* Zn₃CdS₄ (112̄0) surface (#160): ML-DFT (r2SCAN) oxygen adsorption energy calculated with the r²SCAN functional 2.06 eV
* SrNi₃Cu₉ (#12): ML-DFT (r2SCAN) plasma energy ħω_p 4.14 eV